Estimates for ideal, clean interfaces

Q: What does estimated r²SCAN+rVV10 give for P-42_1c Pd4Se(110)/I4_1/amd ThCl4(100) (remark: this method failed a lab check: work of separation)?
A: The work of separation is 0.76 J/m².

Q: What does estimated r²SCAN+rVV10 give for Pnma NiSi(001) on I4/mmm SrGa4(101)?
A: The work of separation is 2.12 J/m².

Task: estimate the estimated r²SCAN+rVV10 result for Pm-3m YZn(100)/Fm-3m Co(110).
Answer: work of separation 3.81 J/m²

Task: estimate the estimated r²SCAN+rVV10 result for Fm-3m CoSi2(110) on Pnnm Zr2Se(100).
Answer: work of separation 2.14 J/m²

Task: estimate the estimated r²SCAN+rVV10 result for Pm-3m ThTe(110) on I-42d CaGeN2(110) (remark: this method failed a lab check: work of separation).
Answer: work of separation 2.05 J/m²

Q: What does estimated r²SCAN+rVV10 give for Pm-3m BaMoO3(100)/Pnma SrHfO3(001) (remark: this method failed a lab check: work of separation)?
A: The work of separation is 1.57 J/m².

Task: estimate the estimated r²SCAN+rVV10 result for P6_3mc CdSe(11-20)/R-3m RbTmO2(10-14).
Answer: work of separation 0.59 J/m²

Q: What does estimated r²SCAN+rVV10 give for P6_3/mcm Zr5Al3C(10-10)/Fm-3m CaSe(100) (remark: this method failed a lab check: work of separation)?
A: The work of separation is 0.85 J/m².

Q: What does estimated r²SCAN+rVV10 give for Pm-3m TmAu(100)/P4_12_12 Ti5Si4(001)?
A: The work of separation is 3.07 J/m².

Task: estimate the estimated r²SCAN+rVV10 result for Pnma SnSe(100)/P-3m1 CaZn2As2(0001).
Answer: work of separation 0.52 J/m²

Task: estimate the estimated r²SCAN+rVV10 result for P-42_1c Pd4Se(110)/P4_2/nmc ZrO2(001) (remark: this method failed a lab check: work of separation).
Answer: work of separation 1.35 J/m²

Q: What does estimated r²SCAN+rVV10 give for C2/m Sc2Si2O7(110)/R-3m YOF(0001)?
A: The work of separation is 1.05 J/m².

Task: estimate the estimated r²SCAN+rVV10 result for I4/mmm Ba2ZnN2(001) on P4/nmm LaSF(001).
Answer: work of separation 0.78 J/m²

Q: What does estimated r²SCAN+rVV10 give for P4_2/mnm MoO2(101)/Pnma PdSi(011)?
A: The work of separation is 1.85 J/m².

Task: estimate the estimated r²SCAN+rVV10 result for Pm-3m LiTl(110)/P4_2/nmc ZrO2(101) (remark: this method failed a lab check: work of separation).
Answer: work of separation 0.83 J/m²

Task: estimate the estimated r²SCAN+rVV10 result for Li(110) on a HfGeO4(001) (scheelite structure) substrate (remark: this method failed a lab check: a work of adhesion's change between two substrates).
Answer: work of separation 2.56 J/m²

Q: What does estimated r²SCAN+rVV10 give for Pm-3m TbMg(110)/Fm-3m MgS(100) (remark: this method failed a lab check: work of separation)?
A: The work of separation is 0.93 J/m².

Task: estimate the estimated r²SCAN+rVV10 result for P6_3/mmc Tc(0001)/Cmcm ScGe2(010).
Answer: work of separation 3.87 J/m²

Q: What does estimated r²SCAN+rVV10 give for P6/mmm YCo5(10-10)/P-3m1 Ho2O2Se(01-11) (remark: this method failed a lab check: work of separation)?
A: The work of separation is 2 J/m².

Q: What does estimated r²SCAN+rVV10 give for I4/mmm In(110)/I4_1/a CaWO4(101) (remark: this method failed a lab check: work of separation)?
A: The work of separation is 0.42 J/m².

Q: What does estimated r²SCAN+rVV10 give for Pm-3m YPd3(100)/F-43m ScPtSb(100) (remark: this method failed a lab check: work of separation)?
A: The work of separation is 2.66 J/m².

Q: What does estimated r²SCAN+rVV10 give for P4/nmm TaMoN(001)/P-6m2 TaN(10-10)?
A: The work of separation is 1.54 J/m².

Task: estimate the estimated r²SCAN+rVV10 result for I-42d AgAlTe2(110)/P4_2/mnm TiO2(100).
Answer: work of separation 0.71 J/m²

Task: estimate the estimated r²SCAN+rVV10 result for P63mc BeO(11-20) on F-43m ScAuSn(110).
Answer: work of separation 0.62 J/m²

Q: What does estimated r²SCAN+rVV10 give for Pm-3m YbHg(100)/I4_1md NbP(103)?
A: The work of separation is 2.59 J/m².

Task: estimate the estimated r²SCAN+rVV10 result for Ca(111) on a B-terminated Ta2B(001) (CuAl2 structure) substrate (remark: this method has passed no lab check, and failed one on pairs that react).
Answer: work of separation 2.46 J/m²

Q: What does estimated r²SCAN+rVV10 give for P6_3/mmc Be(10-11)/Cmcm CaAg(001)?
A: The work of separation is 2 J/m².

Q: What does estimated r²SCAN+rVV10 give for Os(0001) on Nb2C(0001) (anti-CdI2 structure) (remark: this method has passed no lab check, and failed one on pairs that react)?
A: The work of separation is 6.02 J/m².

Task: estimate the estimated r²SCAN+rVV10 result for Pbcn W2C(111)/P6/mmm YB2(10-11).
Answer: work of separation 3.68 J/m²

Q: What does estimated r²SCAN+rVV10 give for Nb(110) on a TaN(110) (rock salt structure) substrate (remark: this method has passed no lab check, and failed one on pairs that react)?
A: The work of separation is 4.24 J/m².

Q: What does estimated r²SCAN+rVV10 give for P-3m1 Ag2F(01-11) on F-43m BeSe(110) (remark: this method failed a lab check: work of separation)?
A: The work of separation is 0.97 J/m².

Q: What does estimated r²SCAN+rVV10 give for P6_3/mmc PtSn(10-11)/P4_2/m PdS(001) (remark: this method failed a lab check: work of separation)?
A: The work of separation is 2.02 J/m².